In place of calculations or measurements, all entries below give a machine-learned model's estimate of what the named method would yield. Some random noise has been added.

Estimated complex binding energy (sum of the two neutral formation energies minus that of the neutral pair) for a defect pair in rutile GeO2 with Cl at a site normally held by O next to a single F interstitial (estimated HSE06): 2.85 eV.
We consider zinc-blende InP with substitutional Pd on the In site sitting right next to Si on the P sublattice, for which the estimated HSE06 binding energy (cost of moving the two defects far apart, all species neutral) is about 0.7 eV.
The estimated HSE06 data give the pair binding energy (energy of the isolated neutral defects minus that of the neutral pair) for an interstitial Ni atom as a nearest neighbour of one Cd atom in place of a host Zn atom in zinc-blende ZnS as about 0.4 eV.
Method: estimated HSE06; property: binding energy (cost of moving the two defects far apart, all species neutral); structure: the Mn_i defect and H at an interstitial site in adjacent positions in the HfO2 (Pca21) lattice; value: 0.6 eV.
For the pair stabilization energy (energy saved by combining two neutral defects into a neutral complex) for interstitial vanadium with the Ru interstitial as its nearest neighbour in zinc-blende GaP, the estimated HSE06 value is 1.9 eV.
Modelling an interstitial Co atom directly beside one W atom in an interstitial position in TiO2 (I41/amd) (remark: all defects neutral) with estimated HSE06, one finds that the pairwise binding energy is about 0.5 eV.
Entry for a single Zn interstitial adjacent to a single Au interstitial in La2O3: estimated HSE06 binding energy (energy released when two neutral defects form a neutral pair) = 4.3 eV.
The value we adopt for the estimated HSE06 neutral complex binding energy of zinc-blende InP with an interstitial Pd atom sitting right next to one Si atom in place of a host P atom is 1.5 eV.
The estimated HSE06 functional places the binding energy (cost of moving the two defects far apart, all species neutral) for the nearest-neighbour configuration of the Ca monovacancy and Re occupying one Ca site in CaF2 (Fm-3m) at 7.3 eV.
If estimated HSE06 is used for the first-neighbour pair formed by one Sb atom in place of a host O atom and an extra S atom between lattice sites in rock-salt MgO, the resulting binding energy (drop in energy from two distant neutral defects to one neutral pair) is 1.2 eV.
Estimated HSE06 predicts the neutral binding energy (referenced to the two isolated neutral defects, positive if pairing is favoured) for a pair of adjacent defects in C (Fd-3m) comprising the Te-on-C substitution and a monovacancy to be 12.3 eV.
In estimated HSE06, the pair binding energy (neutral charge states, negative if unbound) associated with a pair of adjacent defects in monolayer MoSe2 comprising the As-on-Mo substitution and an adsorbed H atom is 1.6 eV.
